Estimated by a model fitted to DFT

We ran ML-r2SCAN+rVV10 on P63/mcm Hf5Si3(0001) on P4/nmm LaOF(101) (remark: this method failed a lab check: work of separation) and found that its work of separation is 1.67 J/m².

We ran ML-r2SCAN+rVV10 on orthorhombic NiSi(001) on cubic HfC(100) and found that its work of separation is 3.11 J/m².

We ran ML-r2SCAN+rVV10 on InSe(0001) [P6_3/mmc] on tetragonal AuBr(001) and found that its work of separation is 0.19 J/m².

We ran ML-r2SCAN+rVV10 on I41md NbAs(103) on Cmcm Pd3S(111) and found that its work of separation is 2.5 J/m².

We ran ML-r2SCAN+rVV10 on cubic GaAs(100) on tetragonal CaHBr(001) and found that its work of separation is 0.33 J/m².

When cubic Ag(110) on rhombohedral MgTiO3(10-14) is calculated with ML-r2SCAN+rVV10 (remark: this method failed a lab check: work of separation), the work of separation is 0.76 J/m².

When P-3m1 MgCl2(0001) on I41/amd TbVO4(100) is calculated with ML-r2SCAN+rVV10, the work of separation is 0.31 J/m².

We ran ML-r2SCAN+rVV10 on cubic V3Sb(100) on hexagonal Ti3Se4(10-10) and found that its work of separation is 2.32 J/m².

We ran ML-r2SCAN+rVV10 on cubic ScF3(110) on orthorhombic SrY2O4(001) and found that its work of separation is 1.71 J/m².

When cubic LuMg(110) on orthorhombic Sr2PdO3(001) is calculated with ML-r2SCAN+rVV10 (remark: this method failed a lab check: work of separation), the work of separation is 1.56 J/m².

We ran ML-r2SCAN+rVV10 on monoclinic ScTaO4(010) on cubic BeS(100) and found that its work of separation is 2.01 J/m².

When cubic ScNi2(111) on rhombohedral NaBiO3(0001) is calculated with ML-r2SCAN+rVV10 (remark: this method failed a lab check: work of separation), the work of separation is 5.25 J/m².

When hexagonal Os(0001) on trigonal CaI2(0001) is calculated with ML-r2SCAN+rVV10 (remark: this method failed a lab check: work of separation), the work of separation is 0.39 J/m².

We ran ML-r2SCAN+rVV10 on tetragonal AlGaAs2(100) [zincblende (110)] on cubic UO3(110) and found that its work of separation is 1.44 J/m².

When cubic YSb(100) on cubic LaCd(100) is calculated with ML-r2SCAN+rVV10, the work of separation is 1.4 J/m².

When I4/mcm W2B(211) on I4/mmm TiGa3(101) is calculated with ML-r2SCAN+rVV10, the work of separation is 4.13 J/m².

When Ir(001) on top of V2C(110) (ζ-Fe2N structure) is calculated with ML-r2SCAN+rVV10 (remark: this method has passed no lab check, and failed one on pairs that react), the work of separation is 5.81 J/m².

We ran ML-r2SCAN+rVV10 on orthorhombic GeS(100) on tetragonal ZrO2(101) and found that its work of separation is 0.55 J/m².

We ran ML-r2SCAN+rVV10 on cubic CoSi2(111) on tetragonal MnF2(101) (remark: this method failed a lab check: work of separation) and found that its work of separation is 0.89 J/m².

We ran ML-r2SCAN+rVV10 on rhombohedral NaNO3(0001) on SiO2(101) [P4_12_12] and found that its work of separation is 1.79 J/m².

We ran ML-r2SCAN+rVV10 on Pm-3n V3Sb(100) on Fm-3m Tl2PtCl6(100) (remark: this method failed a lab check: work of separation) and found that its work of separation is 1.68 J/m².

When orthorhombic V6Si5(011) on rhombohedral Ag3AsSe3(11-20) is calculated with ML-r2SCAN+rVV10 (remark: this method failed a lab check: work of separation), the work of separation is 2.23 J/m².

When cubic BaNbO3(100) on orthorhombic Ta5B6(010) is calculated with ML-r2SCAN+rVV10, the work of separation is 2.55 J/m².

When tetragonal PbTiO3(210) on rhombohedral RbLaO2(0001) is calculated with ML-r2SCAN+rVV10, the work of separation is 0.61 J/m².

We ran ML-r2SCAN+rVV10 on orthorhombic WTe2(001) on tetragonal BPO4(100) (remark: this method failed a lab check: work of separation) and found that its work of separation is 0.18 J/m².

We ran ML-r2SCAN+rVV10 on hexagonal Nb5N6(10-10) on cubic ZnAl2S4(100) (remark: this method failed a lab check: work of separation) and found that its work of separation is 1.86 J/m².

We ran ML-r2SCAN+rVV10 on cubic BaNbO3(100) on tetragonal InGaAs2(001) [zincblende (100)] (remark: this method failed a lab check: work of separation) and found that its work of separation is 1.43 J/m².

We ran ML-r2SCAN+rVV10 on Sn(100) on top of PdCoO2(01−11) (delafossite structure) (remark: this method has passed no lab check, and failed one on pairs that react) and found that its work of separation is 1.99 J/m².

When orthorhombic Sr2Sn(001) on tetragonal AgAlSe2(110) is calculated with ML-r2SCAN+rVV10, the work of separation is 1.02 J/m².

We ran ML-r2SCAN+rVV10 on R-3m PtCoO2(0001) on P-3m1 ZrS2(0001) (remark: this method failed a lab check: work of separation) and found that its work of separation is 2.54 J/m².

When hexagonal TaS2(0001) on TiSi2(111) [Fddd] is calculated with ML-r2SCAN+rVV10, the work of separation is 0.88 J/m².

We ran ML-r2SCAN+rVV10 on R-3m Sr3V2O8(0001) on P-3m1 ZrS2(0001) and found that its work of separation is 0.31 J/m².